Estimated by a model fitted to DFT

We ran ML-r2SCAN+rVV10 on Im-3m W(110) on Imm2 Cu2GeTe3(010) and found that its interface separation energy is 2.3 J/m².
When Pt(001) on Si-ended V3Si(111) (A15 structure) is calculated with ML-r2SCAN+rVV10 (remark: this method has passed no lab check, and failed one on pairs that react), the work of interfacial separation per unit area is 5.3 J/m².
When the Zr2Se (100)/AuSn (0001) interface is calculated with ML-r2SCAN+rVV10, the interface separation energy is 2.1 J/m².
We ran ML-r2SCAN+rVV10 on the Nb4AlC3 (0001)/hexagonal GaN (10-10) interface (remark: this method failed a lab check: work of separation) and found that its interface separation energy is 3.6 J/m².